Read every value below as a machine-learned estimate of what the stated method would give, not as a calculation or measurement. Some random noise has been added.

Next is the nearest-neighbour configuration of an extra N atom between lattice sites and Pt on the Ge sublattice in Ge, where surrogate HSE06 puts the pair binding strength (energy by which the neutral pair lies below its separate neutral constituents) at about 1.0 eV.
Based on surrogate HSE06, the incremental binding energy (separate cluster and interstitial minus the combined complex, all neutral) for interstitial Cr attached to a complex of one vacancy and one Sn on adjoining lattice sites in silicon is estimated at 2.4 eV.
As for Ru occupying one Ge site next to the Cu_i defect in SiGe, ordered as zinc blende (the real alloy is random), the defect-pair binding energy (all species neutral, positive for attraction) with surrogate HSE06 comes out at 1.3 eV.
We consider a single Cr interstitial held at a vacancy whose nearest neighbours include two Ga in Ge, for which the surrogate HSE06 attachment energy (one extra neutral interstitial joining a neutral cluster, positive if bound) is about 2.5 eV.
Surrogate HSE06 attachment energy (one extra neutral interstitial joining a neutral cluster, positive if bound) for a single Ga2V defect in silicon after capturing the Co interstitial: about 2.6 eV.
Estimated total vacancy-dopant binding energy for a vacancy whose nearest neighbours include one P and three Zn in Si (Fd-3m) (remark: all defects neutral) (surrogate HSE06): 7.23 eV.
In the surrogate HSE06 description of the Li interstitial and interstitial Cr on neighbouring sites in Si (Fd-3m), the binding energy (separated minus paired, all defects neutral) is 0.7 eV.
Based on surrogate HSE06, the defect-pair binding energy for Li at a site normally held by Si with a vacancy left by a missing Ge atom as its nearest neighbour in SiGe, ordered as zinc blende (the real alloy is random) (remark: all defects neutral) is estimated at 1.6 eV.
We consider the Hf_i defect attached to the vacancy-dopant cluster Ga4V in silicon, for which the surrogate HSE06 attachment energy (one extra neutral interstitial joining a neutral cluster, positive if bound) is 2.24 eV.
Q: What is the surrogate HSE06 incremental interstitial binding energy for interstitial C bound to a vacant site bordered by three As in substitutional positions in Ge (Fd-3m) (remark: all defects neutral)? A: 1.79 eV.
The surrogate HSE06 result for the pair binding energy (energy of the isolated neutral defects minus that of the neutral pair) of Co at an interstitial site next to Cd on a host lattice site in Ge is 1.4 eV.
For the first-neighbour pair formed by Sr on the Si sublattice and a substitutional P atom in silicon, the binding energy (energy released when two neutral defects form a neutral pair) at the surrogate HSE06 level of theory is about 2.0 eV.
For SiGe (F-43m) containing the Ge monovacancy and Se on the Si sublattice as nearest neighbours, the pair binding energy (energy of the isolated neutral defects minus that of the neutral pair) at the surrogate HSE06 level of theory is about 2.3 eV.
With the surrogate HSE06 functional, the total complex binding energy (summed formation energies of the neutral constituents minus that of the neutral cluster) for a vacant site bordered by two Bi and two Sb in substitutional positions in silicon works out to 6.19 eV.
Surrogate HSE06 puts the binding energy for an extra Fe atom between lattice sites and the Co_i defect in adjacent positions in the SiGe, ordered as zinc blende (the real alloy is random) lattice (remark: all defects neutral) at 0.8 eV.
The surrogate HSE06 prediction for the binding energy (drop in energy from two distant neutral defects to one neutral pair) of the nearest-neighbour configuration of one Co atom in an interstitial position and one Ga atom in place of a host Si atom in Si is about 1.16 eV.
